Approximate values from a learned model:

At the ML-r2SCAN with HSE06 band edges level, rhenium replacing molybdenum in monoclinic gadolinium molybdate (Gd2Mo3O12) (P2_1/c) (remark: further charges may be stable) shows a transition level above valence band (0/-1) of 4.33 eV. At the ML-r2SCAN+rVV10 level, a stack of two Co2BiTe2 monolayers (remark: this method failed a lab check) shows a work of separation of 0.454 J/m². At the ML-r2SCAN with HSE06's shift level, Ge0.63Ti0.24Hf0.13Ox glass (remark: a learned potential made the glass; this method failed a lab check) shows a predicted Tauc gap of 4.69 eV. At the ML-r²SCAN level, the tetragonal Ca2Mg10ZnSbRh14 (100) surface (I4/mmm) shows a work function of 4.02 eV. At the ML model of a dielectric-dependent hybrid+SOC level, a β-Al1.5In0.25Ga0.25O3/β-Al0.5In0.25Ga1.25O3 heterostructure on a (−201) β-Al1.5Ga0.5O3 substrate (remark: this method failed a lab check) shows a hole barrier from the first layer into the second of -0.33 eV. According to ML-r2SCAN+rVV10, monoclinic Pt2TiS6 (C2/m) has a bulk modulus of 42.5 GPa. At the ML-r2SCAN+rVV10 with HSE06 band edges level, Mo(110) (Im-3m)/La2O2Se(01-11) (P-3m1) (remark: this method failed a lab check) shows an electron barrier of 0.90 eV. At the ML-r2SCAN, over all directions level, La2Al2SiSe5 (P-3) shows a mean electron effective mass of 0.78 m_e. At the ML-r²SCAN level, the cubic Hg27CoS26 (211) surface (F-43m) shows a surface energy of 0.33 J/m2. At the ML-r2SCAN+rVV10 with HSE06 band edges level, Fd-3m Pd13Te3(100) on Pc Ag2ZnSiS4(010) (remark: this method failed a lab check) shows an electron barrier of 1.54 eV. At the ML-HSE level, amorphous Ge22Sb21Ga46Se11 (remark: a learned potential made the glass) shows a predicted gap without tail states of 1.59 eV. According to ML-r2SCAN with HSE06 band edges, the ScNi2Ga–AlSb(001) interface (remark: this method failed a lab check) has an electron barrier of 0.69 eV. At the ML-r2SCAN+rVV10 level, Zr0.59Ga0.41O1.79 glass (remark: a learned potential made the glass) shows a density of 5.36 g/cm³. According to ML-r2SCAN+rVV10, monolayer GeS on Fe(110) has a unrelaxed work of separation of 3.27 J/m². At the ML-GGA-PBEsol level, hexagonal SrZnGe (P-6m2) shows a shear modulus of 37.0 GPa. At the ML-r2SCAN+rVV10 level, Ta0.74Nb0.26Ox glass (remark: a learned potential made the glass) shows a density of 6.55 g/cm³. At the ML model of the study of a defect (r2SCAN+rVV10, against HSE06's band edges) level, the silver interstitial in tetragonal Bi3O2S3 (I4/mmm) (remark: further charges may be stable) shows a defect's formation energy in mid-gap, under the growth that favours it of 1.14 eV. According to ML-r2SCAN, quasi-harmonic to first order, monoclinic gallium antimonate (GaSbO4) (P2/c) has a mean linear thermal expansion at 300 K by r2SCAN of 5.6 10⁻⁶/K. According to an ML model of the study of adsorption in HSE06 (starting from r2SCAN's structures), the rhombohedral Ta2Ti3Ga5Co6Rh4 (0001) surface (R-3) has an adsorption energy of O by HSE06 of -0.89 eV. At the ML-r2SCAN+rVV10 level, a neutral Te vacancy in PbTe (P-3m1) (Te-rich) shows a formation energy of 2.27 eV. According to ML-HSE06+SOC, In0.75Al0.25As/CdS0.75Se0.125Te0.125 on InP(001) (remark: this method failed a lab check) has a hole barrier from the first layer into the second of 0.80 eV. According to ML-r²SCAN, Y in Pt at 400 K has a free energy of segregation to grain boundaries of -0.78 eV. According to ML-HSE, monoclinic Ni3O2(BO3) (P2/m) has a predicted band gap of 0.19 eV. At the ML-r2SCAN with HSE06's shift level, Al0.76Ge0.18Zr0.06Ox glass (remark: a learned potential made the glass; this method failed a lab check) shows a predicted Tauc gap of 5.13 eV. According to ML-r²SCAN, CuInSiS4 (I-4) has an electronic permittivity of 6.20. At the ML-r²SCAN level, the orthorhombic Hf3Pt4 (101) surface (Immm) shows a surface energy of 1.84 J/m2. According to ML-r2SCAN+rVV10, silicon boron magnesium oxynitride glass (Si0.69B0.22Mg0.09O1.075N0.483) (remark: a learned potential made the glass) has a formation energy of -2.22 eV/atom. According to an ML model of a learned potential, S0.94Ga0.06 glass has a density of 2.11 g/cm³. According to ML-r2SCAN+rVV10, Se0.36Ge0.33As0.31 glass (remark: a learned potential made the glass) has a formation energy of -0.05 eV/atom. At the ML-r2SCAN+rVV10 with HSE06 band edges level, the Rh(111)/single-layer SnS junction (remark: this method failed a lab check) shows an electron barrier of 0.78 eV. At the ML-r2SCAN+U level, the (20-1) surface of Y2IrO5 (C2/c) (from the bulk band edges) shows an ionization energy of 4.66 eV. According to ML-r2SCAN+rVV10, Nb0.54Bi0.29La0.17O2.04 glass (remark: a learned potential made the glass) has a density of 6.07 g/cm³.